# Neural-network predictions (not calculations)

compound & functional & remark & Young's modulus [GPa] \\
\hline
a-Zr$_{0.84}$Hf$_{0.11}$La$_{0.05}$O$_{1.747}$N$_{0.152}$ & ML-r²SCAN+rVV10 & a learned potential made the glass & 139 \\
Ta$_{76}$Zn$_4$B$_{20}$ metallic glass (at.%) & ML-r²SCAN & a learned potential made the glass; the modulus is about 15% above a fully relaxed glass's & 185 \\